Rough figures, taken from calculations and perturbed at random

4H-SiC in P63mc, As_Si-F_i complex by approximate HSE06 → binding energy with the Fermi level at the conduction band's bottom 0.84 eV